Predictions of a model fitted to DFT

With ML-r2SCAN+rVV10 and r2SCAN, we obtain for orthorhombic Ca2Hf3S8 [Pbam] an electron polaron binding of 70 meV.